Surrogate-model predictions for known or invented materials (not simulated directly).

In₁₂Ti [No. 139], (001) slab
functional: ML-r2SCAN
surface energy per unit area: 0.44 J/m2

Cu2FeRu [Fm-3m], (110) surface
functional: ML-BEEF-vdW, on RPBE's structures
N adsorption energy (BEEF-vdW): -0.50 eV